A fitted model's guesses

Crystal  Space group  Functional  −Re(ε)/Im(ε) at a wavelength of 633 nm
NiCuSb2  P-3m1  ML-DFT-r2SCAN  0.70
Sc5MgZr4  P4/mmm  ML-DFT-r2SCAN  0.20
GdAg8Zn4  Cc  ML-DFT-r2SCAN  1.32
SrSmAl4  F-43m  ML-DFT-r2SCAN  0.07
Mn3RhS6  R-3  ML-r2SCAN+rVV10  0.00
Ca3Ag4In  P4/mmm  ML-DFT-r2SCAN  1.23
TiVPt2  P4/mmm  ML-DFT-r2SCAN  0.09
La2Au4Zr3In  P-4m2  ML-DFT-r2SCAN  0.13
Sc2Pt2Sn3Al  Cm  ML-DFT-r2SCAN  0.00
CeCo4As  Cmmm  ML-DFT-r2SCAN  0.15
Pd14PtSn  P4/mmm  ML-DFT-r2SCAN  0.82
MoPd12Al3  P4/mmm  ML-DFT-r2SCAN  0.24
YPdZnGe2  I-4m2  ML-DFT-r2SCAN  0.04
Zr4AgLi  P4/mmm  ML-DFT-r2SCAN  0.12
YCu4Si  Cmmm  ML-DFT-r2SCAN  0.97
YSc2MgPt2  P-3m1  ML-DFT-r2SCAN  0.23
Ba2La3ScIn12Au8  P4/mmm  ML-DFT-r2SCAN  0.37
Sc3PtO  Cmcm  ML-DFT-r2SCAN  0.19
Pd8NiTe2  C2/m  ML-DFT-r2SCAN  0.31
ScZr4S8  R-3m  ML-DFT-r2SCAN  0.00
Al2In5Ir2Pd8  C2/c  ML-DFT-r2SCAN  0.34
CaAl2Zn6  P4/mmm  ML-DFT-r2SCAN  0.29
LaY14MnFeAg3  I-4  ML-DFT-r2SCAN  0.18
Sc5Rh6Sn  Pmmn  ML-DFT-r2SCAN  0.21
Tb5Sn2Bi  I4/mcm  ML-DFT-r2SCAN  0.00
La5NiS4  Pca2_1  ML-r2SCAN+rVV10  0.23
Sc6Al3Ga3FeRu  P4/nmm  ML-DFT-r2SCAN  0.02
LaSr2Al5  P6_3/mmc  ML-DFT-r2SCAN  0.09
VCrC2  P4/mmm  ML-DFT-r2SCAN  0.02
HfZr4Ag  F-43m  ML-DFT-r2SCAN  0.29
Y2RhAuSn4  Amm2  ML-DFT-r2SCAN  0.03
LaCu2Zn2  I4/mmm  ML-DFT-r2SCAN  0.97